Surrogate-model predictions for known or invented materials (not calculations).

According to ML-r2SCAN+U, ZnMn2WO6 (R3) has a mean-field transition temperature T_MF of 53 K.